In2O3 (space group P-421c), Cl on O's site | ML-HSE (remark: further charges may be stable) | (+/0) defect level above the top of the valence band 2.3 eV
beta-LiAsSe2, F_Se | ML-r2SCAN with HSE06 band edges (remark: further charges may be stable) | (+/0) defect level above the top of the valence band 0.8 eV